Machine-learning estimates, not calculations

Within ML-estimated HSE06, a complex of the N vacancy and a vacancy on the N site in beta-Si3N4 (P63/m) (remark: shallow levels aren't counted) is found to have a transition level above valence band (-1/-2) of 3.48 eV.

Within estimated HSE06, W on Hf's site next to interstitial Li in monoclinic HfO2 (remark: shallow levels aren't counted) is found to have a +3/+2 level relative to the VBM of 2.63 eV.